formula, symmetry, case, method, ionization potential [eV]
VGdO3, No. 139, (001) surface plane, ML-r2SCAN+U+rVV10, 3.75